Approximate values: calculated results with some random noise added.

The entry for a Σ5(310) grain boundary in Mo with O for its roomy atom, in a 2-fold cell records the approximate r2SCAN E_seg per defect as about -1.50 eV.
With exchange and correlation described by approximate r2SCAN, the E_seg per defect for the Σ11(113) boundary of iridium with O solute in interstice 3 is about -1.38 eV.
Next is a Σ3(111) grain boundary in Cu with S in hole 3, where approximate r²SCAN (Ansatz, relaxing) puts the E_seg per defect at 0.09 eV.
Density functional theory with approximate r2SCAN puts the E_seg per defect for a Σ3(112) boundary in tungsten containing an interstitial hydrogen impurity at site 1 at -0.95 eV.
With approximate r2SCAN, the E_seg per defect for the second variant of the Σ17(410) grain boundary in copper with carbon replacing the host atom at the crowded site is -0.8 eV.
The E_seg per defect for a Σ11(113) grain boundary in Cu with C in hole 1, in a 2-fold cell, according to approximate LDA (Quantum ESPRESSO, on a learned potential's structure, mesh ang: 32), is about -0.85 eV.
For Cu Σ5(210) GB + C_i (site 1, ×3 cell), the approximate r2SCAN E_seg per defect is -0.7 eV.
The approximate r²SCAN (Ansatz, on a learned potential's structure, mesh ang: 32, spin orbit: True) result for the E_seg per defect of a Σ3(112) grain boundary in W with O in hole 1 is -1.77 eV.
For a system consisting of a Σ3(111) grain boundary in W with P for its tight atom, in a 2-fold cell, the approximate r²SCAN (VASP, on a learned potential's structure, cutoff ev: 450, mesh ang: 32, semicore: True) E_seg per defect is about -2.25 eV.
Evaluating the E_seg per defect for a Σ5 twist (100) grain boundary in Cu with S in hole 2 and S in hole 3 and C for its roomy atom and its tight atom taken out with approximate r2SCAN gives about -0.72 eV.
